Crystal & Theory & Remark & Static dielectric constant \\
\hline
a-Zr27.9La6.5O65.6 & ML-r2SCAN & a learned potential made the glass & 24 \\
amorphous Si49Zn26Al25 oxide & ML-r2SCAN & a learned potential made the glass & 6.5 \\
amorphous Te42Fe34Si17Y7 oxide & ML-r2SCAN & a learned potential made the glass & 14 \\
a-Lu26.8Hf11O62.2 & ML-r2SCAN & a learned potential made the glass & 16 \\